formula & functional & remark & ideal work of separation [J/m^2] \\
\hline
tetragonal Sn (110)/α-SrTa2O6 (100) stack & ML-r2SCAN+rVV10 & this method failed a lab check & 0.59 \\
tetragonal MoSi2 (001)/orthorhombic BaAu2P4 (111) stack & ML-r2SCAN+rVV10 & this method failed a lab check & 1.92 \\